Ba0.5Pb0.5Zr0.25Ti0.75O3–CaxPb1−xTiO3 (x = 0.5) heterointerface, pseudomorphic on BaSnO3(001); an ML model of a dielectric-dependent hybrid+SOC (remark: this method failed a lab check); valence band offset Ev(first layer) − Ev(second layer): -0.46 eV
Ir2Ni2PuThZn9 [I4_1/amd]; ML-DFT (r2SCAN); Drude plasma frequency: 2.18 eV
CaY2Ag2Pt2Au [P4mm]; ML-DFT (r2SCAN); predicted band gap Eg: 0.00 eV
B32FLi8Ti12 [P-6m2]; ML-hybrid DFT (HSE06); predicted band gap Eg: 0.00 eV
amorphous Lu0.6Y0.4O1.29N0.14 on 4H-SiC; ML-r2SCAN with hybrid band edges (remark: a learned potential made the glass; this method failed a lab check); electron injection barrier: -0.04 eV
ZnS1−xTex (x = 0.75)–MgS heterointerface, pseudomorphic on In0.6875Ga0.3125P(001); ML-HSE06+SOC (remark: this method failed a lab check); conduction band offset Ec(second layer) − Ec(first layer): 0.19 eV
AlxGa1−xP (x = 0.8125)–GaP heterointerface, pseudomorphic on GaAs(001); ML-HSE06+SOC (remark: this method failed a lab check); valence band offset Ev(first layer) − Ev(second layer): -0.50 eV
antifluorite Na2O, O_i defect; ML-r2SCAN with HSE06 band edges (remark: further charges may be stable); acceptor level (−/0) above Ev: 2.66 eV
SiTaYON glass (22.2 at.% Si, 9 at.% Ta, 4.7 at.% Y, 44.9 at.% O and 19.3 at.% N); an ML model of a learned potential; density ρ: 4.41 g/cc
AlNbPo [P4/nmm], (113) surface; ML-DFT (r2SCAN); E_surf: 0.60 J/m^2
crystalline W3Ru on amorphous Al2O3 with 4.5 O/nm² between them; ML-DFT (r2SCAN) (remark: a learned potential made the glass; this method failed a lab check); effective work function: 4.72 eV
barium niobium vanadium telluride (Ba4NbV3Te14) [R-3c]; ML-DFT (r2SCAN); static relative permittivity: 27.7